Estimates for ideal, clean interfaces

We ran ML-predicted r2SCAN+rVV10 on K2Pt(110) (Fm-3m)/SiC(110) (F-43m) and found that its work per unit area to separate the interface into two free surfaces is 1.5 J/m^2.
When ThRh3(100) (Pm-3m)/TiB2(10-11) (P6/mmm) is calculated with ML-predicted r2SCAN+rVV10, the work per unit area to separate the interface into two free surfaces is 5.1 J/m^2.
When Cu3Au(111) (Pm-3m)/SnF3(100) (Fm-3m) is calculated with ML-predicted r2SCAN+rVV10 (remark: this method failed a lab check: work of separation), the work per unit area to separate the interface into two free surfaces is 0.5 J/m^2.
We ran ML-predicted r2SCAN+rVV10 on Tm(0001) (P6_3/mmc)/Ta2N(11-2-1) (P-31m) and found that its work per unit area to separate the interface into two free surfaces is 3.5 J/m^2.